## CdOsBr6 (P-31m)
ML-PBE0 results
remark: without LO-TO splitting
highest phonon wavenumber at q = 0 (without LO–TO splitting): 242 cm⁻¹